Approximate values from a learned model for real and hypothetical materials:

| crystal | functional | remark | DC dielectric constant |
|---|---|---|---|
| amorphous Sn36In33Si31 oxide | ML-DFT-r2SCAN | a learned potential made the glass | 11.3 |
| non-crystalline yttrium aluminum oxynitride (Y0.77Al0.23O0.719N0.521) | ML-DFT-r2SCAN | a learned potential made the glass | 18.9 |
| amorphous Ga47Hf35Zr18 oxide | ML-DFT-r2SCAN | a learned potential made the glass | 16.1 |
| amorphous Sn37Ag6Se42Te15 | ML-DFT-r2SCAN | a learned potential made the glass | 30.7 |
| amorphous Zn41Al32In21Ag6 oxide | ML-DFT-r2SCAN | a learned potential made the glass | 12.0 |
| amorphous Hf88Ti8Ta4 oxide | ML-DFT-r2SCAN | a learned potential made the glass | 19.8 |
| non-crystalline Ga0.45N0.37H0.18 (ρ = 2.402 g/cm³) | ML-DFT-r2SCAN | a learned potential made the glass | 10.6 |
| non-crystalline Ta0.53Hf0.4Zr0.07Ox | ML-DFT-r2SCAN | a learned potential made the glass | 18.8 |
| non-crystalline Si0.34Al0.33Hf0.24Ti0.09Ox | ML-DFT-r2SCAN | a learned potential made the glass | 9.1 |
| non-crystalline silicon-carbon (35 at.% Si and 65 at.% C, ρ = 2.694 g/cm³) | ML-DFT-r2SCAN | a learned potential made the glass | 14.3 |
| amorphous Al50Hf50 oxynitride with 32% N | ML-DFT-r2SCAN | a learned potential made the glass | 15.9 |
| amorphous Ca46Ba22P22Al10 oxide | ML-DFT-r2SCAN | a learned potential made the glass | 11.6 |